Estimates, from a fitted model

Columns: ML-estimated bulk modulus B [GPa]; ML-estimated average atomic volume [Å³ per atom]
Sb₃Pt₅ = 156 18.45
NaCr(SeO3)2 (C2/c) = 43.8 13.51
Ge3Se = 37.5 22.6
Ga₄₉H₂₆ = 44.8 15.44
rhombohedral Ca₀.₉₆₈Pb₀.₀₄Mg₀.₉₈₄Fe₀.₀₀₅Mn₀.₀₀₃C₂O₆ (R3̄) = 100 10.70
Ta₀.₂₂Pt₀.₇₈B = 270 10.72
TbSe₃ = 51 24.0
cubic PrCdCu₄ (F4̄3m) = 95 16.35
Al0.56Ga0.24Co6.32W0.88 = 211 11.57
Nb₂MoO₈ = 94 14.06
Yb₂Zn₃As₄ = 67 21.1
Er₃Fe₅O₁₂ = 164 11.73
LuBi₂FO₄ = 91 14.86
V₁.₁Te₁.₉₃Se₀.₀₇ = 40.3 23.9
Rb₂Se₃Cl₁₄ = 11.4 28.3
Pb0.68Bi0.32 = 41.7 31.1
FRuO3 = 16.2 14.01
Mo0.1W0.9 = 310 15.75
Y0.992La0.008As0.994Se0.006O4 = 141 13.04
Li₂TiFeO₄ = 121 9.33
NaCaCl₃ = 24.6 25.5
LiAlF₄ = 77 10.34
InC₂ = 86 14.55
AgO₂ = 79 12.13
Hf₂Mg₂MoO₉ = 139 11.69
CsZnF₃ = 43.3 17.15
Mn₂WBr₂O₃ = 39.2 19.03
Pr₆PbSO₁₂ = 112 15.92
Nb₂RhGe = 214 15.92
As₁₀.₂Mn₂.₈ = 79 18.75
Si₀.₄Ti₀.₆PbO₃ = 68 13.86
KV₃O₈ = 53 13.60